orthorhombic PdGaPr [Imma] was studied in ML-r²SCAN, where its lowest plasmon energy equals 12.8 eV.

rhombohedral Bi6PtPd [R-3] was studied in ML-r2SCAN+rVV10, where its lowest plasmon energy equals 14.1 eV.

Within ML-r²SCAN, tetragonal Mg3SiZn12 [P4/mmm] is found to have a lowest plasmon energy of 12.9 eV.

Within ML-r2SCAN+rVV10, BaSb6Bi2 [P4/mmm] is found to have a lowest plasmon energy of 13.0 eV.

MgIr3In2 [P4/mmm] was studied in ML-r²SCAN, where its lowest plasmon energy equals 16.6 eV.

Hf6Sc2NbIr7 [P4/mmm] was studied in ML-r²SCAN, where its lowest plasmon energy equals 14.1 eV.

Within ML-r²SCAN, Ba5In8Ge6Ru6Pt6 [I-4m2] is found to have a lowest plasmon energy of 12.3 eV.

trigonal Cu2HfAs2 [P-3m1] was studied in ML-r2SCAN+rVV10, where its lowest plasmon energy equals 18.4 eV.

Within ML-r²SCAN, orthorhombic NiIrTi [Cmcm] is found to have a lowest plasmon energy of 13.2 eV.

monoclinic Y2CoSi2Pd [Cm] was studied in ML-r²SCAN, where its lowest plasmon energy equals 15.7 eV.

Within ML-r²SCAN, Nb12Sn3As [Pmmm] is found to have a lowest plasmon energy of 19.8 eV.

orthorhombic PtZnTi4 [Cmmm] was studied in ML-r²SCAN, where its lowest plasmon energy equals 15.1 eV.